{"compound": "GdIn3B2", "space_group": "P6/mmm, hexagonal", "method": "ML-DFT (r2SCAN)", "permittivity at 633 nm (ε2)": 21.4}
{"compound": "Co2Ni3Bi2Pb6F28", "space_group": "P-4m2, tetragonal", "method": "ML-r²SCAN+U", "mean sound speed [km/s]": 2.22}
{"compound": "LuGaO3", "space_group": "Pnma, orthorhombic", "method": "ML-HSE06, of the electrons alone, at long wavelengths", "refractive index": 1.99}
{"compound": "Ba2PdGeO6", "space_group": "Fm-3m, cubic", "method": "ML-DFT (r2SCAN)", "interband ε2 (5 eV)": 3.05}